| formula | symmetry | case | functional | remark | acceptor ionization energy (−/0) [eV] |
|---|---|---|---|---|---|
| tetragonal CdSiAs2 | I-42d, #122 | Ga_Si | ML-r2SCAN with HSE06 band edges | further charges may be stable | 0.0 |